# Properties predicted by machine learning for materials that may not exist

With ML-DFT (r2SCAN), we obtain for a dilute Hf solute in Rh in Fm-3m a solution energy relative to the elemental solute of -2.62 eV. Calculations on a-B0.61Y0.28P0.11O1.61 with ML-r2SCAN+rVV10 (remark: a learned potential made the glass) yield a Young's modulus of 68 GPa. With ML-hybrid DFT (HSE06), we obtain for substitutional Cl on the Te site (ClTe) in ordered GeTe0.25Se0.75 in #160 (remark: further charges may be stable) a (+/0) charge transition level above the VBM of 0.43 eV. With ML-DFT (r2SCAN), we obtain for a film of platinum ditelluride on indium phosphide (110) an interface energy E_int of 0.55 J/m². With ML-DFT (r2SCAN), we obtain for a neutral Cu vacancy (VCu) in BaCu2Sb2 in #139 (Cu-rich) an E_form of -0.02 eV. Calculations on Na2HgSnTe4(110) surface in #121 with an ML model of the study of adsorption in HSE06+D4 (starting from r2SCAN's structures) yield an E_ads(O) from HSE06+D4 of 1.54 eV. With ML-r2SCAN+rVV10, we obtain for NaK2Mg2Cl7 in #6 a predicted energy band gap of 5.62 eV. With ML-DFT (r2SCAN), we obtain for Sr2BiInSe5 in #36 a high-frequency dielectric constant ε∞ (r2SCAN) of 7.69. With ML-hybrid DFT (HSE06), we obtain for ordered LuAlSb1.6P0.4(112) surface in #1 (from the bulk band edges) an ionisation energy of 4.76 eV. Calculations on the (101) surface of K7Co7O16 in P-4 with an ML model of the study of adsorption in HSE06 (starting from r2SCAN's structures) yield a ΔE_N* (HSE06) of 1.69 eV. With ML-r2SCAN+rVV10, we obtain for one arsenic and one phosphorus atom with their lattice sites swapped in ordered AlP0.5As0.5 in #122 (charge: 0) an antisite pair formation energy (nearby sites) of 0.07 eV. With ML-r2SCAN+rVV10, we obtain for vanadium(100) deposited on zinc thioaluminate (100), lattice match 2 (remark: this method failed a lab check) a work of separation of 2.60 J/m².